Surrogate-model predictions

Task: estimate the ML-predicted r2SCAN result for Cu_Si bound to a nearest-neighbour Si vacancy carrying total charge 0 in 4H-SiC.
Answer: diffusion barrier 3.7 eV

Task: estimate the ML-predicted r2SCAN result for Cu migration by the interstitial mechanism in La2O3 (P-3m1) (hexagonal, charge 0).
Answer: diffusion barrier 0.51 eV

Q: What does ML-r2SCAN give for substitutional P on the Al sublattice diffusing with a Al vacancy carrying total charge -1 in AlN (P63mc) (wurtzite)?
A: The migration barrier is 3.51 eV.

Task: estimate the ML-r2SCAN result for Mn migration by the interstitial mechanism in GeO2 (P3121) (α-quartz, charge +4).
Answer: energy barrier for diffusion (excluding formation) 0.68 eV